Surrogate-model predictions

When the rutile RuO2(110)/tetragonal InGaSb2(001) [zincblende (100)] interface is calculated with ML-estimated r2SCAN+rVV10 (remark: this method failed a lab check: work of separation), the work of separation is 1.6 J/m². We ran ML-estimated r2SCAN+rVV10 on Fm-3m NdSe(100) on R-3m Ti5Al2C3(0001) and found that its work of separation is 2.05 J/m².